Surrogate-model predictions

4H-SiC, single Te atom replacing C with the P_Si substitutional defect as its nearest neighbour by estimated HSE06 (remark: shallow levels aren't counted) -> 0/-1 charge-state transition energy above the VBM 3.12 eV
wurtzite GaN, Si occupying one Ga site as a nearest neighbour of interstitial Cr by ML-predicted HSE06 (remark: shallow levels aren't counted) -> +3/+2 charge-state transition energy above the VBM 1.09 eV
polar orthorhombic HfO2, B on the Hf site paired with Mo on the Hf site by estimated HSE06 (remark: shallow levels aren't counted) -> thermodynamic +4/+3 level above the valence band 0.18 eV
alpha-Al2O3 (space group R-3c), Sn_Al-Ta_Al pair by ML-HSE06 (remark: shallow levels aren't counted) -> E(+1/0) − E_VBM 5.33 eV
Hf0.5Zr0.5O2 in hafnia's polar orthorhombic form, with Hf and Zr in alternate (001) planes, S substituting for O paired with Ti substituting for Zr at nearest-neighbour distance by ML-HSE06 (remark: shallow levels aren't counted) -> position of the +2/0 level above the VBM 2.2 eV
beta-Si3N4 (space group P63/m), S in place of one N atom beside C in place of one N atom by surrogate HSE06 (remark: shallow levels aren't counted) -> transition level above valence band (0/-2) 5.04 eV
C (space group Fd-3m), nearest-neighbor pair of a lithium interstitial and interstitial hydrogen by ML-estimated HSE06 (remark: shallow levels aren't counted) -> transition level above valence band (+2/+1) 0.16 eV
monoclinic ZrO2, Cu at a Zr site paired with a H interstitial by ML-HSE06 (remark: shallow levels aren't counted) -> transition level above valence band (0/-1) 1.73 eV